Approximate values from a learned model

ML-r2SCAN+rVV10 run on two-layer CrOBr2 slab (remark: this method failed a lab check) finished: work of adhesion = 0.258 J m-2
ML-r2SCAN+rVV10, averaged at 300 K run on BaHgO2 (P6_3/mcm) finished: avg. mh* = 2.22 m0
ML-r2SCAN with HSE06 band edges run on Sr2CuGaO3S (P4/nmm), Zr-for-O substitution (Zr_O), at the allowed chemical potentials that minimize its formation energy (remark: further charges may be stable) finished: midgap formation energy = 7.05 eV
ML-r2SCAN run on CaCu2O4 (Pmna) finished: K0 = 83 GPa
ML-r2SCAN run on La4Y4ZnBi2Sb2C (P4mm), (111) surface finished: γ_surf = 0.84 J m-2
ML-r2SCAN run on Li3TaCoCu3Pd3 (Pmmm) finished: predicted bandgap energy = 0.00 eV
ML-r2SCAN run on BaNiGa6 (P4/mmm) finished: intrinsic resistivity at 300 K = 18.2 μΩ·cm
ML-r2SCAN run on amorphous indium tin germanium oxide (Sn/(In+Sn+Ge) = 0.34, Ge/(In+Sn+Ge) = 0.3) (remark: a learned potential made the glass) finished: static dielectric constant = 13.4